Sr$_6$Hf$_5$S$_{16}$ [I4/mmm]; ML-r²SCAN and r²SCAN+rVV10; electronic permittivity: 6.89
NH4Ga4IBr4 [P21/m]; ML-DFT-r2SCAN; electronic permittivity by r2SCAN: 4.09
Na$_2$BaAl$_4$Si$_4$O$_{16}$ [R3]; ML-DFT-r2SCAN; electronic permittivity: 2.35
Ag$_2$SeO$_3$ [P2$_1$/c]; ML-DFT-r2SCAN; electronic permittivity: 4.61
ZnMgTe$_2$ [I$\bar{4}$2m]; ML-r²SCAN and r²SCAN+rVV10; electronic permittivity: 6.20
BaMgGeO$_4$ [P$\bar{1}$]; ML-DFT-HSE06; electronic permittivity: 2.83
BaMn$_4$NiO$_8$ [P2$_1$]; ML-DFT-HSE06; electronic permittivity: 4.89
Sr$_2$InWO$_6$ [P2$_1$]; ML-DFT-HSE06; electronic permittivity: 4.34
NaInSeS [R3m]; ML-DFT-r2SCAN; electronic permittivity: 6.10
Ag$_6$TeO$_6$ [R$\bar{3}$]; ML-DFT-r2SCAN; electronic permittivity: 6.19
Na$_4$Zn$_3$Mn(PO$_4$)$_4$ [Pm]; ML-HSE06, on the structure from r²SCAN+U; electronic permittivity: 2.49
AgBiOS [Pcca]; ML-DFT-r2SCAN; electronic permittivity: 9.1